Estimates, from a fitted model

ML-estimated thermal conductivity λ [W/(cm K)]
Ba4GdB3O10: 0.015
Sm₂Pd₂Se₂S₃: 0.022
MnP2O5: 0.033
KZnPb: 0.069
TiNiBi (F4̄3m): 0.08
Sr₇Ge₅N₁₀: 0.041
Li₈GeS₆: 0.030
Yb₄Ge₄ZrSe₁₆: 0.009
Rb₅Hg₂I₄Br₅: 0.0043
YbNb₃: 0.17
NaFeGe3O8: 0.035
Cu₆PI₅Br: 0.0062
ZnPF₇: 0.020
SrPbCaS4: 0.010
Zn₃In₈Ga₂S₁₈: 0.022
Cu0.55Ag0.12K0.28InTe2: 0.0079
Dy(NO3)3: 0.017
Mg₃Zr₂S₇: 0.019
NbCoAl: 0.09
BaS₀.₁₄Te₀.₈₆: 0.025
Ba₄Hf₃Se₁₀: 0.0070
Ca2.958Fe0.042B2Si3O12H0.28: 0.038
Sr₂TmNbO₆ (P2₁/c): 0.025
AgBiSF₂: 0.0057
BaHoAgTe₃: 0.008
K₅SiAs₃ (P2₁/c): 0.010
ScAsPd: 0.042
K₂Si₃PtO₉: 0.030
Sc₁.₂₆Yb₀.₇₄Si₂O₇: 0.051